# A fitted model's guesses for possibly hypothetical materials (not first-principles results)

| Compound | Space group | System | Method | Remark | Result |
|---|---|---|---|---|---|
| BaSr2BiSb | P3m1 | - | ML-r²SCAN+rVV10 | - | ∂Eg/∂p -30 meV/GPa |
| C40Na26Cu2O8 | C2/c | - | ML-r²SCAN+rVV10 | - | estimated hydrostatic deformation potential of the gap (dE_g/dlnV) -0.03 eV |
| KRuO | I4/mmm, no. 139 | Ru interstitial, defect formation energy minimized over growth conditions | ML-r²SCAN with HSE06 band edges | further charges may be stable | formation energy at the VBM for charge state +1 2.63 eV |
| Fm-3m CoSi2(110) on I-42d CuGaSe2(110) | - | - | ML-r²SCAN+rVV10 | - | interface dipole potential 0.38 eV |
| MnSrF4 | P-1, no. 2 | - | ML-r²SCAN+U | - | C66 33.3 GPa |
| AlTc4B4 | P42/n | neutral B vacancy, B-rich | ML-r²SCAN | - | defect formation energy (no ionic relaxation) 1.84 eV |
| Ra7Mn8V2S10F23 | Cmmm, no. 65 | - | ML-HSE | - | estimated smallest direct band-gap energy Eg,dir 1.61 eV |
| CaZrN2 | R-3m, no. 166 | - | ML-r²SCAN | - | energy separation between the two lowest conduction bands 3.49 eV |
| BiON2 | C2/m, no. 12 | - | ML-r²SCAN+SOC | - | spin-splitting strength α in the conduction band 0.0000 eV Å |
| SrSc2Ga4 | Immm | - | ML-r²SCAN | - | hyperbolic spectral bandwidth Δ(ħω) 0.000 eV |
| N2RhTe4 | C2/m, no. 12 | - | ML-r²SCAN | - | 650 nm reflectance 43.9 % |
| Ba8Cd8Te3Se12S | C2, no. 5 | - | ML-HSEsol | - | estimated band gap including spin-orbit coupling 2.10 eV |